Estimated by a model fitted to DFT

We ran ML-r2SCAN+rVV10 on hexagonal NbB2(10-11) with a cubic TiN(100) overlayer and found that its work of interfacial separation is 1.79 J/m².

We ran ML-r2SCAN+rVV10 on Al(111) on SrVO3(110) (cubic perovskite structure) (remark: this method has passed no lab check, and failed one on pairs that react) and found that its work of separation (WoS) is 1.27 J/m².

When Li(110) deposited on scheelite-type LiYF4(112) is calculated with ML-r2SCAN+rVV10 (remark: this method failed a lab check: a work of adhesion's change between two substrates), the work of separation (WoS) is 0.77 J/m².

When tetragonal Ca4As2O(001) with a hexagonal ZnO(10-10) overlayer is calculated with ML-r2SCAN+rVV10, the work of interfacial separation is 1.33 J/m².

When I4/mmm TiH2(112) on I41md TaAs(001) is calculated with ML-r2SCAN+rVV10, the work of interfacial separation is 3.13 J/m².

When tetragonal Y2BiO2(001) with a rhombohedral PtCoO2(01-12) overlayer is calculated with ML-r2SCAN+rVV10, the work of interfacial separation is 3.07 J/m².

We ran ML-r2SCAN+rVV10 on tetragonal GeO2(100) with an orthorhombic Cu2GeTe3(010) overlayer (remark: this method failed a lab check: work of separation) and found that its work of interfacial separation is 0.38 J/m².

When Fm-3m Co(100) on I4/mmm Sr2TiO4(001) is calculated with ML-r2SCAN+rVV10 (remark: this method failed a lab check: work of separation), the work of interfacial separation is 0.65 J/m².